Estimated by a model fitted to DFT

crystal & case & functional & remark & result \\
\hline
monoclinic HfO2 & nearest-neighbor pair of zirconium in place of one hafnium atom and cadmium substituting for hafnium & ML-HSE06 & - & defect-pair binding energy for Cd_Hf(0) + Zr_Hf(0) → Cd_Hf–Zr_Hf(0) 0.07 eV \\
4H-SiC & single Mg atom replacing Si as a nearest neighbour of a single Au atom replacing Si & ML-HSE06 & shallow levels aren't counted & -2/-3 level relative to the VBM 1.83 eV \\